Surrogate-model predictions

When a complex of a substitutional F impurity at the C site and a vanadium interstitial in 4H-SiC is calculated with ML-estimated hybrid DFT (HSE06) (remark: shallow levels aren't counted), the (2+/1+) CTL above the VBM is 1.52 eV.
When a complex of a substitutional La impurity at the Al site and a N-site vacancy (La(Al)–V(N)) in AlN is calculated with estimated hybrid DFT (HSE06) (remark: shallow levels aren't counted), the (1+/0) CTL above the VBM is 3.89 eV.
When a complex of a substitutional K impurity at the Mo site and a substitutional Sr impurity at the Mo site (K(Mo)–Sr(Mo)) in molybdenite (MoS2) (P6_3/mmc) is calculated with surrogate hybrid DFT (HSE06) (remark: shallow levels aren't counted), the (0/1-) CTL above the VBM is 0.31 eV.
When a complex of a substitutional Cl impurity at the O site and a substitutional Mg impurity at the Ce site (Cl(O)–Mg(Ce)) in ceria (CeO2) (Fm-3m) is calculated with ML-predicted hybrid DFT (HSE06) (remark: shallow levels aren't counted), the (1+/1-) CTL above the VBM is 1.14 eV.
We ran surrogate hybrid DFT (HSE06) on a complex of a substitutional B impurity at the In site and a substitutional Fe impurity at the In site (B(In)–Fe(In)) in InP (remark: shallow levels aren't counted) and found that its (0/1-) CTL above the VBM is 0.74 eV.
We ran estimated hybrid DFT (HSE06) on a complex of a substitutional Se impurity at the Ge site and a Li interstitial (Se(Ge)–Li(i)) in zinc-blende SiGe (F-43m) (an ordered alloy) (remark: shallow levels aren't counted) and found that its (3+/1+) CTL above the VBM is 0.21 eV.
When interstitial K next to interstitial Ni in wurtzite GaN (P63mc) is calculated with ML-predicted hybrid DFT (HSE06) (remark: shallow levels aren't counted), the (2+/1+) CTL above the VBM is 1.36 eV.
We ran ML-estimated hybrid DFT (HSE06) on a complex of a Mn interstitial and a Mn interstitial (Mn(i)–Mn(i)) in Si (remark: shallow levels aren't counted) and found that its (1+/0) CTL above the VBM is 0.87 eV.
We ran ML-estimated hybrid DFT (HSE06) on a complex of a substitutional Lu impurity at the Ca site and a substitutional P impurity at the F site (Lu(Ca)–P(F)) in fluorite CaF2 (remark: shallow levels aren't counted) and found that its (3+/2+) CTL above the VBM is 3.04 eV.
We ran ML-predicted hybrid DFT (HSE06) on a complex of a substitutional Hf impurity at the Zr site and a Be interstitial (Hf(Zr)–Be(i)) in monoclinic ZrO2 (remark: shallow levels aren't counted) and found that its (2+/0) CTL above the VBM is 4.27 eV.
When a complex of a substitutional F impurity at the O site and a substitutional Mo impurity at the Al site (F(O)–Mo(Al)) in theta-Al2O3 is calculated with estimated hybrid DFT (HSE06) (remark: shallow levels aren't counted), the (1+/0) CTL above the VBM is 4.79 eV.
When a complex of a substitutional B impurity at the La site and a substitutional Nb impurity at the Al site (B(La)–Nb(Al)) in rhombohedral perovskite AlLaO3 is calculated with estimated hybrid DFT (HSE06) (remark: shallow levels aren't counted), the (2+/1+) CTL above the VBM is 3.83 eV.
We ran ML-estimated hybrid DFT (HSE06) on a complex of a substitutional Be impurity at the Zn site and a Zn-site vacancy (Be(Zn)–V(Zn)) in ZnGaInO4 (P2/m) (an ordered alloy) (remark: shallow levels aren't counted) and found that its (1-/2-) CTL above the VBM is 1.33 eV.
We ran ML-estimated hybrid DFT (HSE06) on Ga on O's site next to interstitial F in alpha-quartz GeO2 (P3121) (remark: shallow levels aren't counted) and found that its (1-/2-) CTL above the VBM is 4.72 eV.
When a complex of a substitutional N impurity at the O site and a Hf-site vacancy (N(O)–V(Hf)) in o-HfO2 (Pca2_1) is calculated with ML-hybrid DFT (HSE06) (remark: shallow levels aren't counted), the (3+/0) CTL above the VBM is 2.13 eV.
We ran surrogate hybrid DFT (HSE06) on a complex of a N-site vacancy and a Cr interstitial (V(N)–Cr(i)) in h-BN (P6_3/mmc) (remark: shallow levels aren't counted) and found that its (0/1-) CTL above the VBM is 4.66 eV.
When a complex of a substitutional Be impurity at the Mg site and a substitutional Zr impurity at the Mg site (Be(Mg)–Zr(Mg)) in MgO is calculated with ML-hybrid DFT (HSE06) (remark: shallow levels aren't counted), the (2+/1+) CTL above the VBM is 4.74 eV.
When a complex of an As-on-Ga antisite and a substitutional Ta impurity at the Ga site (As(Ga)–Ta(Ga)) in GaAs is calculated with ML-hybrid DFT (HSE06) (remark: shallow levels aren't counted), the (1+/0) CTL above the VBM is 0.92 eV.
We ran ML-estimated hybrid DFT (HSE06) on a complex of a substitutional Mg impurity at the W site and a substitutional Mg impurity at the W site (Mg(W)–Mg(W)) in 2H-WSe2 (P6_3/mmc) (remark: shallow levels aren't counted) and found that its (1-/2-) CTL above the VBM is 0.81 eV.
We ran ML-hybrid DFT (HSE06) on S on O's site next to interstitial Fe in rutile SnO2 (P42/mnm) (remark: shallow levels aren't counted) and found that its (1+/0) CTL above the VBM is 2.77 eV.
When N on Sb's site next to Sb on Ga's site in zinc-blende GaSb (F-43m) is calculated with surrogate hybrid DFT (HSE06) (remark: shallow levels aren't counted), the (1+/0) CTL above the VBM is 0.15 eV.
When a complex of a substitutional Se impurity at the O site and an O-site vacancy (Se(O)–V(O)) in Si2N2O (Cmc2_1) is calculated with estimated hybrid DFT (HSE06) (remark: shallow levels aren't counted), the (0/1-) CTL above the VBM is 5.5 eV.
We ran surrogate hybrid DFT (HSE06) on a complex of a substitutional B impurity at the Hf site and a substitutional P impurity at the O site (B(Hf)–P(O)) in ZrHfO4 (Pc) (an ordered alloy) (remark: shallow levels aren't counted) and found that its (2-/4-) CTL above the VBM is 5.58 eV.
We ran surrogate hybrid DFT (HSE06) on Na on In's site next to Sr on In's site in bixbyite In2O3 (Ia-3) (remark: shallow levels aren't counted) and found that its (1-/2-) CTL above the VBM is 1.52 eV.